Estimates, from a fitted model

# ML-estimated H_V [HV]; ML-estimated total thermal conductivity [W/m·K]; ML-estimated formation enthalpy [eV/atom]; ML-estimated bulk modulus [GPa]
CaGa1.98P0.02 330, 12.0, -0.41, 54
Ni₀.₄₉Zn₀.₅₁ 250, 139, -0.29, 143
BSnIr 900, 19.7, -0.23, 190
ordered Sn₀.₇₅Ge₀.₂₅ 290, 5.8, 0.00, 52
B₁.₁Pt₀.₂Rh₀.₈ 1300, 22.1, -0.39, 270
NiAsIr 300, 11.7, -0.29, 201
TbIr3C 650, 12.6, -0.47, 243
TaC8 3500, 54, 0.11, 186
NiFeCoCrSb 430, 10.9, -0.13, 137
MgNb₄C₃ 676, 23.2, -0.61, 205
TlH₉Ni₃ 230, 24.0, 0.07, 60
Ti0.1Zr0.9B2 2300, 101, -1.1, 236
Ti₀.₇₉V₀.₂₁C 3300, 31.7, -0.9, 251
TiCo2Sb 800, 17.0, -0.46, 167
Mn₂.₆₆Rh₅B₁.₉Si₀.₁ 637, 13.7, -0.43, 215
Ta₃Si₅ 1500, 19.6, -0.49, 196
Ta₂GaGe₃ 665, 17.7, -0.28, 158
Na₀.₉₅Ba₀.₀₅F 73, 8.4, -3.0, 46.2
Cu₀.₇₈In₀.₁Ga₀.₉Se₂ 310, 3.47, -0.60, 62
Mn3B3.6Al0.4 1500, 14.8, -0.42, 192
Zr₀.₈₆Y₀.₁₄O₁.₉₇₁ 1500, 2.27, -3.8, 178
Pd₀.₈Rh₀.₂ 80, 61, 0.03, 195
CeTlRu4 460, 9.2, -0.09, 164
Al₂(NiC)₃ 900, 23.3, -0.10, 182